# Output of a DFT surrogate for possibly hypothetical materials

ML-DFT-r2SCAN predicts that tetragonal CoCu5Ga4 (P4/mmm, No. 123) has a maximum plasma frequency of 7.35 eV. ML-DFT-r2SCAN predicts that BiYNbO6 (P42nm) has a maximum plasma frequency of 2.33 eV. ML-DFT-r2SCAN predicts that tetragonal LaHo2Si3 (P4/mmm, No. 123) has a maximum plasma frequency of 3.52 eV. ML-DFT-r2SCAN gives orthorhombic MnFeGa (Pnma, No. 62) a maximum plasma frequency of 4.34 eV. ML-DFT-r2SCAN gives MnNi3Sb4 (P2/m) a maximum plasma frequency of 5.12 eV. ML-DFT-r2SCAN gives orthorhombic Ti2Bi3In (Cmmm, No. 65) a maximum plasma frequency of 3.73 eV. ML-DFT-r2SCAN gives monoclinic Si2Ru3Ir (P2/m, No. 10) a maximum plasma frequency of 5.77 eV. ML-DFT-r2SCAN predicts that tetragonal Th3Rh7B2 (I4/mmm, No. 139) has a maximum plasma frequency of 3.54 eV. ML-r²SCAN+rVV10 predicts that monoclinic CuSnGeBi3 (P2_1/m, No. 11) has a maximum plasma frequency of 5.70 eV. ML-DFT-r2SCAN gives tetragonal Mg2Zr2ZnAgAu2 (P-4m2, No. 115) a maximum plasma frequency of 4.08 eV. ML-DFT-r2SCAN predicts that tetragonal Ni7ZnGe2 (I4/mmm, No. 139) has a maximum plasma frequency of 3.95 eV. ML-DFT-r2SCAN gives tetragonal La6Hf4Cu4Ag3Au (P4/mmm, No. 123) a maximum plasma frequency of 3.57 eV.